* Y2C(0001) [R-3m] on top of SiC(110) [F-43m]: ML-r2SCAN+rVV10 with HSE06 band edges (remark: this method failed a lab check) electron Schottky barrier 0.70 eV
* CsPdSe in P21/c, (010) surface: ML-r2SCAN+rVV10 IP 2.90 eV
* Bi2TiWO8 in P2221, no. 17: ML-HSE estimated band gap 3.52 eV
* NbMg2Al in P42/mmc, no. 131: ML-r²SCAN estimated band gap 0.00 eV